Task: estimate the ML-r²SCAN+rVV10 result for yttrium-nitrogen glass (72 at.% Y and 28 at.% N, 2.645 g/cm3) (remark: a learned potential made the glass).
Answer: energy of formation ΔE_f -0.76 eV/atom

Task: estimate the ML-r²SCAN+rVV10 with HSE06 band edges result for the LiCl(100) (Fm-3m)/BaNiO3(10-10) (P63/mmc) interface.
Answer: valence band lineup (LiCl measured from BaNiO3) -0.74 eV

Q: What does ML-HSE06 hybrid DFT give for FeO5P (Pnma, orthorhombic)?
A: The electronic dielectric constant is 3.37.

Task: estimate the ML-r²SCAN+rVV10 result for bilayer (BrO)2SO4 (remark: this method failed a lab check).
Answer: work of separation W_sep 0.209 J m⁻²

Q: What does ML-r2SCAN meta-GGA give for Au3KTe4 (Pm-3n, cubic)?
A: The E_f is -0.26 eV/atom.

Q: What does ML-r²SCAN+rVV10 give for B-K-Si-Al-O glass (cation ratio B:K:Si:Al = 56:23:13:8) (remark: a learned potential made the glass)?
A: The energy of formation ΔE_f is -2.63 eV/atom.

Task: estimate the ML-r2SCAN meta-GGA result for Ga2Zn2O5 (I4/mmm, tetragonal).
Answer: compression modulus 178 GPa

Q: What does ML-r²SCAN+rVV10 give for a (11-2) slab of HgAg2SiTe3S (Cm, monoclinic) (from the bulk band edges)?
A: The VBM depth below vacuum is 5.27 eV.

Task: estimate the ML-r²SCAN with HSE06 band edges result for phosphorus at the oxygen position in BaAl2O7B2 (R32, rhombohedral) (optimal growth conditions for forming the defect) (remark: further charges may be stable).
Answer: formation energy ΔE_f with the Fermi level at the center of the bandgap 3.80 eV

Task: estimate the ML-r²SCAN+rVV10 result for Ga2Ir2Rb (I4/mmm, tetragonal).
Answer: predicted band-gap energy 0.00 eV

Task: estimate the ML-r²SCAN+rVV10 with HSE06 band edges result for La(001) on AlPO4(10−12) (berlinite structure).
Answer: Schottky barrier to the conduction band 1.97 eV

Q: What does ML-r²SCAN+rVV10 give for NaZr2CH2 (P-3m1, trigonal)?
A: The compression modulus is 83 GPa.